Output of a DFT surrogate for materials that may not exist (not simulated directly)

With ML-r²SCAN, we obtain for Ni35Ca21Hf29P15 glass (remark: a learned potential made the glass) a density of 7.54 g/cm³.

Calculations on amorphous 40Al2O3-34La2O3-26Nb2O5 (mol%) with ML-r2SCAN+rVV10 (remark: a learned potential made the glass) yield a density of 4.88 g/cm³.

Calculations on amorphous Si35.1Sr3.1O39N22.9 with ML-r2SCAN+rVV10 (remark: a learned potential made the glass) yield a density of 2.77 g/cm³.

Calculations on amorphous 45.9MgO-24SnO2-20.8SiO2-9.3Al2O3 (mol%) with ML-r2SCAN+rVV10 (remark: a learned potential made the glass) yield a density of 3.96 g/cm³.